Estimates, from a fitted model

Table. ML-estimated band gap [eV].
Be$_{2}$Si$_{0.3}$Ge$_{0.7}$O$_{4}$: 6.8
RbIn(SiSe$_{3}$)$_{2}$: 2.4
Al$_{0.15}$In$_{0.85}$P: 1.7
Al$_{0.9}$In$_{0.1}$P: 2.5
NaAgHgS$_{2}$ [P-3m1, #164]: 1.7
Ag$_{3}$Se$_{2}$Na: 0.9
Ag2TeS4: 1.9
Ca$_{3}$LaScS$_{6}$: 2.6
ordered K$_{10}$Zn$_{1.5}$Cd$_{0.5}$S$_{7}$: 3.1
Sb$_{2}$Ru$_{0.5}$Os$_{0.5}$: 0.21
Rb2RhPbI9: 1.3
Ba$_{0.25}$Sr$_{0.75}$Se$_{2}$O$_{5}$: 4.3
TiS1.8Se0.2: 0.45
Ir$_{0.603}$Rh$_{0.067}$S$_{2}$: 1.5
Y$_{2}$Te$_{3}$: 1.1
Cu$_{0.89}$Zn$_{0.11}$SO$_{3}$: 3.1
MgW$_{0.6}$Mo$_{0.4}$O$_{4}$: 3.7
CaGa2GeSe6: 2.3
Cd$_{0.2}$Ga$_{0.8}$Sb$_{0.53}$Te$_{0.47}$: 1.0
LiH3SeO5: 5.5
H$_{6}$B$_{5}$O$_{5}$I$_{2}$: 4.9
CsHgP: 0.75
Ba3AlAsS7: 2.7
BaGa$_{2}$O$_{4}$: 5.0